Surrogate-model predictions

[estimated HSE] ferroelectric orthorhombic hafnia, substitutional Re on the Hf site next to substitutional S on the O site: pair binding energy (Re_Hf⁺¹ + S_O⁰ → (Re_Hf–S_O)⁺¹, positive = bound) = 0.67 eV